# Estimates from a network trained on simulations for possibly hypothetical materials

* Au4 Pr1 Sc1 (P4/mmm): ML-DFT-r2SCAN ratio of bulk to shear moduli (K/G) 3.11
* C12 Ca1 Cr2 Pt6 Sc9 (P$\bar{3}$1m): ML-DFT-r2SCAN ratio of bulk to shear moduli (K/G) 2.05
* Co2 Sc1 Sn1 (P6$_{3}$/mmc): ML-DFT-r2SCAN ratio of bulk to shear moduli (K/G) 1.78
* AlZn12FeCoGe2 (P21/m): ML-DFT-r2SCAN ratio of bulk to shear moduli (K/G) 2.25
* Au1 Bi1 Mo2 O8 (P$\bar{1}$): ML-DFT-r2SCAN ratio of bulk to shear moduli (K/G) 2.04
* Cu1 Zr4 (I4/m): ML-DFT-r2SCAN ratio of bulk to shear moduli (K/G) 2.98
* Hf3 In3 Nb2 (P6$_{3}$/mcm): ML-DFT-r2SCAN ratio of bulk to shear moduli (K/G) 2.09
* ZrTi3Ga5CuPt2 (P-42m): ML-DFT-r2SCAN ratio of bulk to shear moduli (K/G) 2.20
* Ag1 B1 S2 (C2/c): ML-r²SCAN+rVV10 ratio of bulk to shear moduli (K/G) 2.39
* Sr6Pr3Al2Sn9 (P-1): ML-DFT-r2SCAN ratio of bulk to shear moduli (K/G) 1.54
* CaSc4Si2 (P42/mnm): ML-DFT-r2SCAN ratio of bulk to shear moduli (K/G) 1.55
* Al3 Au1 In1 Zn3 (P$\bar{3}$m1): ML-DFT-r2SCAN ratio of bulk to shear moduli (K/G) 3.15
* Ge3 Mg1 O9 Sn1 (Pm): ML-DFT-r2SCAN ratio of bulk to shear moduli (K/G) 1.90
* Mn1 Pt2 Ru1 (I4/mmm): ML-DFT-r2SCAN ratio of bulk to shear moduli (K/G) 2.01
* As4 Mo3 Pd1 (Pm): ML-DFT-r2SCAN ratio of bulk to shear moduli (K/G) 2.07
* Ag2 Ni1 O4 P1 (Pmn2$_{1}$): ML-r²SCAN+U ratio of bulk to shear moduli (K/G) 4.02
* Ca7 Fe2 O25 V6 (P$\bar{1}$): ML-DFT-r2SCAN ratio of bulk to shear moduli (K/G) 2.18
* C1 Ca1 Rh1 (I4$_{1}$md): ML-DFT-r2SCAN ratio of bulk to shear moduli (K/G) 3.16
* Y6Ag5B4O5 (Pmm2): ML-DFT-r2SCAN ratio of bulk to shear moduli (K/G) 2.11
* Bi4 Cu1 Zr2 (Cmcm): ML-DFT-r2SCAN ratio of bulk to shear moduli (K/G) 2.17
* YSc2GaCr (P4/nmm): ML-DFT-r2SCAN ratio of bulk to shear moduli (K/G) 1.64
* Po1 S1 Se1 Sn3 (P2$_{1}$/m): ML-r²SCAN+rVV10 ratio of bulk to shear moduli (K/G) 1.85
* BaMg2Zn2 (Cmmm): ML-DFT-r2SCAN ratio of bulk to shear moduli (K/G) 2.15
* CdAl4As4Se (R3m): ML-r²SCAN+rVV10 ratio of bulk to shear moduli (K/G) 1.92